# A fitted model's guesses for real and hypothetical materials (not first-principles results)

ML-DFT (r2SCAN) run on Ir1 Rh1 Sm1 Ti1 (I-4m2) finished: longitudinal speed of sound = 4.5 km/s
ML-DFT (r2SCAN) run on strontium pyrotantalate (C2/m) finished: longitudinal speed of sound = 4.6 km/s
ML-DFT (r2SCAN) run on CaZrFe4 (F-43m) finished: longitudinal speed of sound = 5.0 km/s
ML-DFT (r2SCAN) run on Al2 Fe1 Mg4 (Cmmm) finished: longitudinal speed of sound = 6.6 km/s
ML-r2SCAN+rVV10 run on Mn7 Se12 Te15 V2 Y12 (I4/m) finished: longitudinal speed of sound = 4.1 km/s
ML-DFT (r2SCAN) run on Hf1 N9 S3 (Cc) finished: longitudinal speed of sound = 3.0 km/s
ML-DFT (r2SCAN) run on ScMn2PC (Cmcm) finished: longitudinal speed of sound = 6.9 km/s
ML-DFT (r2SCAN) run on Ag2 Ca2 Mg15 Si8 Sn6 (P4mm) finished: longitudinal speed of sound = 5.2 km/s